orthorhombic Ti2LuLiO6 in Pmc2_1, (100) facet, from the bulk band edges
functional: ML-r²SCAN
ionization energy: 6.78 eV

tungsten-nickel-titanium-aluminum glass (64 at.% W, 24 at.% Ni, 7 at.% Ti and 5 at.% Al)
functional: ML-r²SCAN
remark: a learned potential made the glass
formation energy: 0.23 eV/atom

orthorhombic germanium diselenide in Pbcn, V_Ge^{0} center, germanium chemical potential at its upper limit
functional: ML-r²SCAN
formation energy: 1.97 eV

Pca2_1 hafnium oxide (100)/Pcca BiGaO3(100) heterointerface, lattice match 2
functional: ML-r²SCAN+rVV10 with HSE06 band edges
valence offset (film less substrate): -0.83 eV

trigonal Al2CuLa2Si3 in P3m1
functional: ML-PBEsol
estimated band gap: 0.00 eV

monoclinic DyTlP2Se6 in P2
functional: ML-HSE06
remark: 4f levels left out
estimated band gap: 2.26 eV

orthorhombic MgBaS2 in Pnma, (211) facet
functional: ML-r²SCAN
surface energy: 0.56 J/m²

erbium dihydride/gallium arsenide (110) interface
functional: ML-r²SCAN with HSE06 band edges
remark: this method failed a lab check; 4f levels left out
electron barrier: 0.45 eV